* amorphous Ge-Te-S (30 at.% Te and 15 at.% S, balance Ge): ML-r²SCAN+rVV10 (remark: a learned potential made the glass) Young's modulus 35.9 GPa
* amorphous germanium zirconium magnesium hafnium oxide (Zr/(Ge+Zr+Mg+Hf) = 0.25, Mg/(Ge+Zr+Mg+Hf) = 0.14, Hf/(Ge+Zr+Mg+Hf) = 0.08): ML-r²SCAN+rVV10 (remark: a learned potential made the glass) Young's modulus 95 GPa
* amorphous Si68Ge32 oxynitride with 7% N: ML-r²SCAN+rVV10 (remark: a learned potential made the glass) Young's modulus 68 GPa
* amorphous C-H-Si-O (23 at.% H, 9 at.% Si and 8 at.% O, balance C, mass density 2.359 g cm⁻³): ML-r²SCAN+rVV10 (remark: a learned potential made the glass) Young's modulus 192 GPa
* amorphous Ba-Zr-Ni (11 at.% Zr and 8 at.% Ni, balance Ba): ML-r2SCAN meta-GGA (remark: a learned potential made the glass; the modulus is about 15% above a fully relaxed glass's) Young's modulus 16.3 GPa
* amorphous niobium yttrium hafnium oxide (Y/(Nb+Y+Hf) = 0.18, Hf/(Nb+Y+Hf) = 0.09): ML-r²SCAN+rVV10 (remark: a learned potential made the glass) Young's modulus 82 GPa
* amorphous Ge-As-Se-Sb (30 at.% As, 27 at.% Se and 6 at.% Sb, balance Ge): ML-r²SCAN+rVV10 (remark: a learned potential made the glass) Young's modulus 36.3 GPa
* amorphous Si69Zr31 oxide: ML-r²SCAN+rVV10 (remark: a learned potential made the glass) Young's modulus 71 GPa
* amorphous N66Zr26B8 oxynitride with 22% N: ML-r²SCAN+rVV10 (remark: a learned potential made the glass) Young's modulus 57 GPa
* amorphous tantalum lanthanum oxide (La/(Ta+La) = 0.49): ML-r²SCAN+rVV10 (remark: a learned potential made the glass) Young's modulus 85 GPa
* amorphous Se-Sn-As-Ge (25 at.% Sn, 21 at.% As and 15 at.% Ge, balance Se): ML-r²SCAN+rVV10 (remark: a learned potential made the glass) Young's modulus 28.4 GPa
* amorphous IGZO (Zn:In:Ga = 58:36:6): ML-r²SCAN+rVV10 (remark: a learned potential made the glass) Young's modulus 99 GPa
* amorphous Zr58Au14Hf20P8: ML-r2SCAN meta-GGA (remark: a learned potential made the glass; the modulus is about 15% above a fully relaxed glass's) Young's modulus 87 GPa
* amorphous lanthanum aluminum hafnium titanium oxide (Al/(La+Al+Hf+Ti) = 0.3, Hf/(La+Al+Hf+Ti) = 0.18, Ti/(La+Al+Hf+Ti) = 0.11): ML-r²SCAN+rVV10 (remark: a learned potential made the glass) Young's modulus 103 GPa
* amorphous Zr-Hf-H-N (27 at.% Hf, 13 at.% H and 5 at.% N, balance Zr, mass density 2.309 g cm⁻³): ML-r²SCAN+rVV10 (remark: a learned potential made the glass) Young's modulus 90 GPa
* amorphous Fe54B36Ta10: ML-r2SCAN meta-GGA (remark: a learned potential made the glass; the modulus is about 15% above a fully relaxed glass's) Young's modulus 217 GPa
* amorphous Fe-B-P (14 at.% B and 6 at.% P, balance Fe): ML-r2SCAN meta-GGA (remark: a learned potential made the glass; the modulus is about 15% above a fully relaxed glass's) Young's modulus 161 GPa
* amorphous silicon barium aluminum oxide (Si0.8Ba0.14Al0.06O1.83): ML-r²SCAN+rVV10 (remark: a learned potential made the glass) Young's modulus 59 GPa
* amorphous Nb-B (4 at.% B, balance Nb, mass density 2.781 g cm⁻³): ML-r²SCAN+rVV10 (remark: a learned potential made the glass) Young's modulus 154 GPa
* amorphous SiAlScON (23.6 at.% Si, 11.6 at.% Al, 4.8 at.% Sc, 36 at.% O and 24 at.% N): ML-r²SCAN+rVV10 (remark: a learned potential made the glass) Young's modulus 153 GPa
* amorphous Ge47Zn35S13Al5 oxide: ML-r²SCAN+rVV10 (remark: a learned potential made the glass) Young's modulus 65 GPa
* amorphous Si47B46Mg7 oxide: ML-r²SCAN+rVV10 (remark: a learned potential made the glass) Young's modulus 44.9 GPa
* amorphous Hf68Si32 oxide: ML-r²SCAN+rVV10 (remark: a learned potential made the glass) Young's modulus 115 GPa
* amorphous germanium zinc tungsten gallium oxide (Zn/(Ge+Zn+W+Ga) = 0.25, W/(Ge+Zn+W+Ga) = 0.24, Ga/(Ge+Zn+W+Ga) = 0.21): ML-r²SCAN+rVV10 (remark: a learned potential made the glass) Young's modulus 57 GPa
* amorphous Ta-Nb-Zn (42 at.% Nb and 15 at.% Zn, balance Ta): ML-r2SCAN meta-GGA (remark: a learned potential made the glass; the modulus is about 15% above a fully relaxed glass's) Young's modulus 117 GPa
* amorphous Sn96Ga4 oxide: ML-r²SCAN+rVV10 (remark: a learned potential made the glass) Young's modulus 128 GPa
* amorphous zinc germanium indium oxide (Ge/(Zn+Ge+In) = 0.36, In/(Zn+Ge+In) = 0.27): ML-r²SCAN+rVV10 (remark: a learned potential made the glass) Young's modulus 88 GPa
* glassy Al/Ti-doped SiO2 (16 cation % Al and 6 cation % Ti): ML-r²SCAN+rVV10 (remark: a learned potential made the glass) Young's modulus 69 GPa
* amorphous GaAlON (34.3 at.% Ga, 6.5 at.% Al, 55 at.% O and 4.1 at.% N): ML-r²SCAN+rVV10 (remark: a learned potential made the glass) Young's modulus 125 GPa
* amorphous Se-S-In (23 at.% S and 9 at.% In, balance Se): ML-r²SCAN+rVV10 (remark: a learned potential made the glass) Young's modulus 14.1 GPa
* amorphous Te-As-Si (27 at.% As and 21 at.% Si, balance Te): ML-r²SCAN+rVV10 (remark: a learned potential made the glass) Young's modulus 19.2 GPa
* amorphous Ti71Mo18Nb11: ML-r2SCAN meta-GGA (remark: a learned potential made the glass; the modulus is about 15% above a fully relaxed glass's) Young's modulus 93 GPa